formula & symmetry & theory & remark & ω_max(Γ) [1/cm] \\
\hline
HfSiS4 & #2 & ML-r2SCAN & without LO-TO splitting & 584 \\
Ba2B2O5 & #2 & ML-r2SCAN & without LO-TO splitting & 1424 \\
GaRbSe3 & #148 & ML-r2SCAN+rVV10 & without LO-TO splitting & 299 \\
Pt2Ir2SnBa4O15 & #194 & ML-r2SCAN & without LO-TO splitting & 743 \\
NbTaIn2O6 & #8 & ML-r2SCAN & without LO-TO splitting & 857 \\
Na2HfP2O8 & #147 & ML-r2SCAN & without LO-TO splitting & 1214 \\
Mg2SeS & #164 & ML-r2SCAN+rVV10 & without LO-TO splitting & 351 \\
ScYTe3 & #11 & ML-r2SCAN+rVV10 & without LO-TO splitting & 243 \\
Cu2LaCaSi4 & #8 & ML-r2SCAN & without LO-TO splitting & 414 \\
Ba2Ga4Co2NiF22 & P-1 & ML-r2SCAN+U & without LO-TO splitting & 607 \\
Cs3Mg3As6Pt & #147 & ML-r2SCAN+rVV10 & without LO-TO splitting & 320 \\
HgFe2(P2O7)2 & P21/c & ML-r2SCAN+U & without LO-TO splitting & 1264 \\
IrBa2O4 & #142 & ML-r2SCAN & without LO-TO splitting & 646 \\
CaEuSbF & #129 & ML-r2SCAN & without LO-TO splitting & 261 \\
AgSr4Na6TeO16 & #8 & ML-r2SCAN & without LO-TO splitting & 762 \\
Ag4Cr6LaF25 & #46 & ML-r2SCAN & without LO-TO splitting & 642 \\
Ba4TiAlAu2 & Pmmn & ML-r2SCAN & without LO-TO splitting & 248 \\
LiZn4Si3Ni3P9 & Pm & ML-r2SCANh & without LO-TO splitting & 512 \\
RhBiCa3O6 & #167 & ML-r2SCAN & without LO-TO splitting & 595 \\
NbAg3Te2O2 & #35 & ML-r2SCAN+rVV10 & without LO-TO splitting & 690 \\
GaPdY & #62 & ML-r2SCAN & without LO-TO splitting & 208 \\
CsBaYbI5 & I222 & ML-r2SCAN & without LO-TO splitting & 144 \\
Ni3Zn2AlKO10 & #176 & ML-r2SCAN+U & without LO-TO splitting & 757 \\
V2TiBaO6 & #36 & ML-r2SCAN+U & without LO-TO splitting & 782 \\
AgBSe2 & #122 & ML-HSE06+D3 & without LO-TO splitting & 601 \\
Mg2RbKC2O6F2 & #1 & ML-r2SCAN & without LO-TO splitting & 1490 \\
Ti3In4SnSb12Se8 & R-3m & ML-r2SCAN & without LO-TO splitting & 271 \\
Sr2P7Br & #198 & ML-r2SCAN & without LO-TO splitting & 463 \\
MnCuCl3 & #12 & ML-r2SCAN+U+rVV10 & without LO-TO splitting & 286 \\
LiAc2BiO6 & R-3m & ML-r2SCAN & without LO-TO splitting & 633 \\
Zn2Mo3O8 & P-1 & ML-r2SCAN+U & without LO-TO splitting & 761 \\
Al5As2PTe3 & #25 & ML-r2SCAN & without LO-TO splitting & 430 \\